## KF(100) deposited on AlAs(110)
ML-r2SCAN+rVV10 with HSE06 band edges results
barrier height for holes going from KF to AlAs: -4.02 eV

## V3Ru4Ge [Pmmm]
ML-r2SCAN results
formation energy per atom: -0.33 eV per atom

## amorphous As26Se74
ML-r2SCAN+rVV10 results
remark: a learned potential made the glass
mass density ρm: 4.34 g/cm^3

## Ni(100)/HfS2 monolayer
ML-r2SCAN+rVV10 results
unrelaxed work of adhesion: 1.76 J/m2

## CaCuScTe3 [C2/m]
ML-r2SCAN+rVV10 results
B0: 47.3 GPa

## Ti2CCl2/SnSe2 monolayer
ML-r2SCAN+rVV10 results
unrelaxed work of adhesion: 0.23 J/m2

## Y3Zn2 [P42/mnm]
ML-r2SCAN results
formation energy per atom: -0.29 eV per atom

## Y3GeLa2 [Immm], (010) surface
ML-r2SCAN+rVV10 results
WF: 3.06 eV

## Cs2SnCl6(111) deposited on K2MgH4(001)
ML-r2SCAN+rVV10 with HSE06 band edges results
barrier height for holes going from Cs2SnCl6 to K2MgH4: -3.07 eV

## TiC(100)/SnSe2 monolayer
ML-r2SCAN+rVV10 with HSE06 band edges results
remark: this method failed a lab check
n-type Schottky barrier height: 0.08 eV

## Co2GeAs [P21/c]
ML-r2SCAN results
B0: 168 GPa

## Pd2GaAu [C2/m], (101) surface
ML-RPBE results
RPBE ΔE_ads(*Cl): -0.50 eV

## BaPtSi2As [C2/m]
ML-PBEsol results
B0: 81 GPa

## Cs2InGe [Cmcm], (010) facet
ML-r2SCAN results
WF: 1.53 eV

## P42/mnm MgF2(110) on P-4m2 InGaP2(100) [zincblende (110)]
ML-r2SCAN+rVV10 results
remark: this method failed a lab check
ideal work of separation: 0.43 J/m2

## MgVNi2TePd9 [C2/m]
ML-r2SCAN results
Drude plasma frequency: 2.80 eV

## P4/nmm BiOCl(001) on Fm-3m ScN(100)
ML-r2SCAN+rVV10 with HSE06 band edges results
barrier height for holes going from BiOCl to ScN: -3.58 eV

## KRbZr2Ag2Se6 [Cmcm], (011) surface
ML-r2SCAN+rVV10 results
E_vac − E_VBM: 4.67 eV

## Ba28SrNiIr8 [Fmmm], (012) facet
ML-r2SCAN+rVV10 results
WF: 2.36 eV

## melt-quenched amorphous Al0.48B0.3Y0.22O1.5
ML-r2SCAN+rVV10 results
remark: a learned potential made the glass
mass density ρm: 3.41 g/cm^3

## Zn(SH)2 [P-1]
ML-r2SCAN+rVV10 results
effective mass (holes): 1.35 m_0

## melt-quenched amorphous Ta0.48Hf0.37Al0.08Nb0.07O2.235
ML-r2SCAN results
remark: a learned potential made the glass
total dielectric constant (electronic + ionic): 17.5

## Li2(NH3)2AsH [C2], at 300 K
ML-r2SCAN results
lattice thermal conductivity without isotope scattering: 2.54 W/m·K

## orthorhombic chromium monoboride, (011) facet
ML-r2SCAN results
WF: 4.76 eV